# ML estimates (not simulated directly)

With ML-r²SCAN, we obtain for the (20-1) facet of monoclinic Mg₅Cd₂O₇ (space group C2/m) an E_vac − E_VBM of 5.09 eV.